Surrogate-model predictions for known or invented materials (not first-principles results):

ML-r2SCAN+rVV10 run on bcc Cr (100)/rhombohedral ScAlCO (10-11) (remark: this method failed a lab check) finished: interface separation energy = 2.08 J/m2
ML-HSE06+SOC run on junction between Al₀.₄₃₇₅Ga₀.₅₆₂₅P₀.₆₈₇₅Sb₀.₃₁₂₅ and In₀.₁₂₅Al₀.₈₇₅As₀.₉₃₇₅P₀.₀₆₂₅ grown on AlP₀.₆₂₅Sb₀.₃₇₅(001) (remark: this method failed a lab check) finished: conduction band step from the first layer to the second layer = -0.01 eV
ML-r2SCAN+rVV10 with HSE06 band edges run on Nb (110)–zinc blende-structured BN (110) interface finished: Schottky barrier Φn = 3.22 eV
ML-r2SCAN+rVV10 run on CsRb₃Mg₄H₄F₈ (space group No. 10) finished: ΔEf = -2.54 eV atom⁻¹
ML-r2SCAN+rVV10 run on Al (110)/1L SnS₂ contact finished: unrelaxed work of adhesion = 7.56 J/m2
ML-DFT-LDA run on RhSb₃ (space group No. 62) finished: predicted electronic band gap = 0.00 eV
ML-r2SCAN meta-GGA run on Tl₂GaAsSe₄ (space group No. 121) finished: electron band mass = 0.43 mₑ
ML-HSE06 hybrid DFT run on BeGa₂S₄ (space group No. 11) finished: predicted electronic band gap = 3.10 eV
ML-r2SCAN+D3 run on melt-quenched amorphous As₁₆Sb₄Se₁₆S₆₄ (at.%) (remark: a learned potential made the glass) finished: predicted gap without tail states = 1.87 eV
ML-r2SCAN+rVV10 run on tetragonal Mo₅Ge₃ (110)/monoclinic LuNbO₄ (010) (remark: this method failed a lab check) finished: interface separation energy = 1.16 J/m2
ML-r2SCAN meta-GGA run on Zr3V7Cu3 (space group C2/m) finished: electrical resistivity at 300 K = 145 μΩ cm
ML-r2SCAN with HSE06 band edges run on CaV₂O₂F₈ (space group No. 12), Sc_V defect (remark: further charges may be stable) finished: (0/−) thermodynamic transition level above the valence band edge = 2.94 eV
ML-r2SCAN meta-GGA run on LiRhPdSb (space group No. 44), V_Pd[0] defect, palladium-rich environment finished: defect formation enthalpy ΔHf = 0.68 eV
ML-r2SCAN meta-GGA run on bcc Ta, isolated Sb solute atom finished: enthalpy of solution from the pure element = -0.46 eV
ML-r2SCAN+rVV10 run on BeZn₄S₅ (space group No. 119), Zn_Be–Be_Zn double antisite, charge: 0 finished: energy required to interchange two atoms on nearby lattice sites = -0.06 eV
ML-r2SCAN+rVV10 run on Na (110)–IrO₂ (100) interface (remark: this method failed a lab check) finished: work of interfacial separation per unit area = 2.58 J/m2
ML-r2SCAN+rVV10 run on cubic PbF₂ (110)/cubic MgRh₂O₄ (100) (remark: this method failed a lab check) finished: interface separation energy = 1.55 J/m2
ML-r2SCAN+U run on CoTi₃Sn₂(PO₄)₆ (space group No. 1), Ti_Co–Co_Ti double antisite, charge: 0 finished: energy required to interchange two atoms on nearby lattice sites = 0.95 eV
ML-HSE06+SOC run on junction between GaAs and GaAs₀.₃₇₅P₀.₅₆₂₅Sb₀.₀₆₂₅ grown on AlAs(001) (remark: this method failed a lab check) finished: conduction band step from the first layer to the second layer = 0.26 eV
ML-HSE06+SOC run on junction between AlAs₁₋ₓPₓ (x = 0.0625) and HgₓZn₁₋ₓS (x = 0.3125) grown on GaAs(001) (remark: this method failed a lab check) finished: conduction band step from the first layer to the second layer = -0.67 eV
ML-r2SCAN+rVV10 run on melt-quenched amorphous Sn₃₈Ti₂₆Se₃₆ (at.%) (remark: a learned potential made the glass) finished: E_form = -0.44 eV atom⁻¹
ML-r2SCAN meta-GGA run on melt-quenched amorphous GeO₂–La₂O₃ (97.4 mol% GeO₂, 2.6 mol% La₂O₃) (remark: a learned potential made the glass) finished: predicted electronic band gap taking tail states into account = 3.69 eV
ML-r2SCAN+rVV10 with HSE06 band edges run on WMoSe4 (space group P-6m2), Re on Mo's site (remark: further charges may be stable) finished: (+/0) thermodynamic transition level above the valence band edge = 1.01 eV
ML-r2SCAN with HSE06's shift run on melt-quenched amorphous SnO₂–ZnO–B₂O₃ (75.9 mol% SnO₂, 17.1 mol% ZnO, 7 mol% B₂O₃) (remark: a learned potential made the glass; this method failed a lab check) finished: predicted Tauc bandgap Eg = 2.42 eV
ML-r2SCAN+rVV10 with HSE06 band edges run on NaAgGeSeS₂ (space group No. 9), V_Na defect, in the growth limit that most favours this defect (remark: further charges may be stable) finished: formation energy with the Fermi level at midgap = 0.25 eV
ML-r2SCAN meta-GGA run on ordered Mg₀.₅Zn₀.₅Zr₂ (space group No. 123) finished: predicted electronic band gap = 0.00 eV
ML-r2SCAN+rVV10 run on CuC₅H₃O₄N₂·H₂O (space group No. 1) finished: electron band mass = 10.0 mₑ
ML-r2SCAN meta-GGA run on RbK₂TbV₂O₈ (0001) surface (space group No. 164), from the bulk band edges (remark: 4f levels left out) finished: ionization energy = 6.35 eV
an ML model of the study of a defect (r2SCAN, against HSE06's band edges) run on Tl2CaTe2 (space group R-3m), interstitial H (remark: further charges may be stable) finished: E_form (mid-gap Fermi level, growth conditions favoring the defect) = 1.24 eV
ML-HSE06 hybrid DFT run on Sr₃Ca₃Al₄W₂O₁₈ (space group No. 190) finished: predicted electronic band gap = 4.39 eV
ML-r2SCAN meta-GGA run on Pt₃Ga₄ (space group No. 190) finished: predicted electronic band gap = 0.00 eV
ML-r2SCAN meta-GGA run on Pt₃Ta on a-SiO₂ (remark: a learned potential made the glass) finished: unrelaxed W_sep = 0.63 J/m2